Ga3BiO6 (space group C2); ML-HSE06+D3; formation energy -1.77 eV per atom
HfC (space group Pnma); ML-r2SCAN; formation energy -0.95 eV per atom
WRb2O2F4 (space group Cm); ML-r2SCAN; formation energy -2.86 eV per atom
Au4PtBa (space group P-6m2); ML-r2SCAN; formation energy -0.52 eV per atom
Hf3S7 (space group P-3); ML-r2SCAN+rVV10; formation energy -1.59 eV per atom
Hg2Sr (space group Imma); ML-r2SCAN; formation energy -0.57 eV per atom
Zn2Ca2KC6Cl (space group C2); ML-r2SCAN+rVV10; formation energy -0.46 eV per atom
PdNi2La6 (space group Immm); ML-r2SCAN; formation energy -0.30 eV per atom